Neural-network predictions for materials that may not exist (not first-principles results)

When triclinic C32H26CuBa6N4O6 (No. 2) is calculated with ML-HSE06, the estimated direct gap Eg^dir is 3.32 eV.
We ran ML-HSE06 on orthorhombic RbHgI3 (No. 33) and found that its estimated direct gap Eg^dir is 2.78 eV.
We ran ML-HSE06 on cubic Rb2NaYBr6 (No. 225) and found that its estimated direct gap Eg^dir is 5.44 eV.
We ran ML-r2SCAN on hexagonal BiRhThO5 (No. 186) and found that its estimated direct gap Eg^dir is 1.30 eV.
When triclinic CaP17H14Se2N (No. 2) is calculated with ML-r2SCAN+rVV10, the estimated direct gap Eg^dir is 2.39 eV.
We ran ML-HSE06 on Cu4GeS4 (P21/c) and found that its estimated direct gap Eg^dir is 1.47 eV.
We ran ML-HSE06 on Ba3Ca2As4 (C2/m) and found that its estimated direct gap Eg^dir is 0.57 eV.
When monoclinic AgFeAs2O7 (No. 5) is calculated with ML-HSE06, the estimated direct gap Eg^dir is 2.69 eV.
When monoclinic Cd2Bi2PdO7 (No. 14) is calculated with ML-r2SCAN, the estimated direct gap Eg^dir is 1.40 eV.
When trigonal PdCeS2 (No. 156) is calculated with ML-r2SCAN, the estimated direct gap Eg^dir is 0.55 eV.
We ran ML-HSE06 on tetragonal AgMg2InTe4 (No. 121) and found that its estimated direct gap Eg^dir is 2.06 eV.
We ran ML-r2SCAN on Ca3AgO4 (Cmmm) and found that its estimated direct gap Eg^dir is 0.39 eV.
We ran ML-r2SCAN+U on BaMn2F6 (C2/m) and found that its estimated direct gap Eg^dir is 3.62 eV.
When tetragonal Mo3O4F4 (No. 114) is calculated with ML-HSE06, the estimated direct gap Eg^dir is 1.90 eV.
When monoclinic SrCuAlTe3 (No. 11) is calculated with ML-HSE06, the estimated direct gap Eg^dir is 0.96 eV.
When triclinic SnBi3S3Br5 (No. 1) is calculated with ML-HSE06, the estimated direct gap Eg^dir is 2.04 eV.
When monoclinic RbLiCoCl4 (No. 11) is calculated with ML-HSE06, the estimated direct gap Eg^dir is 4.68 eV.
We ran ML-r2SCAN+U on NpMoO6 (I4/m) and found that its estimated direct gap Eg^dir is 2.15 eV.
When monoclinic CaCF (No. 12) is calculated with ML-HSE06, the estimated direct gap Eg^dir is 5.02 eV.
We ran ML-HSE06 on C4Br12Cl3FeP2O4S (P-1) and found that its estimated direct gap Eg^dir is 3.07 eV.
We ran ML-HSE06 on orthorhombic Si2H6As2 (No. 43) and found that its estimated direct gap Eg^dir is 3.53 eV.
We ran ML-r2SCAN on tetragonal AgHgSeF (No. 128) and found that its estimated direct gap Eg^dir is 0.99 eV.
We ran ML-HSE06 on monoclinic SrMn(SeO3)2 (No. 14) and found that its estimated direct gap Eg^dir is 4.97 eV.
When monoclinic Ba6RhN2I3 (No. 12) is calculated with ML-HSE06, the estimated direct gap Eg^dir is 1.89 eV.
When orthorhombic HfSe3 (hafnium triselenide) (No. 62) is calculated with ML-HSE06, the estimated direct gap Eg^dir is 1.10 eV.
We ran ML-r2SCAN+U+rVV10 on Ni6Mo2P2O17 (R32) and found that its estimated direct gap Eg^dir is 2.98 eV.
When Sr3SbBO3 (P63/mmc) is calculated with ML-HSE06, the estimated direct gap Eg^dir is 3.10 eV.
We ran ML-rev-vdW-DF2 on monoclinic BaP2 (No. 14) and found that its estimated direct gap Eg^dir is 0.63 eV.
We ran ML-r2SCAN+rVV10 on tetragonal Cu2BeHfTe4 (No. 111) and found that its estimated direct gap Eg^dir is 1.60 eV.
When KYCr2O8 (I-4m2) is calculated with ML-HSE06, the estimated direct gap Eg^dir is 3.62 eV.
We ran ML-HSE06 on monoclinic K2Ba3(O2)4 (No. 12) and found that its estimated direct gap Eg^dir is 4.10 eV.
When hexagonal BaNb10SiO19 (No. 173) is calculated with ML-r2SCAN, the estimated direct gap Eg^dir is 0.62 eV.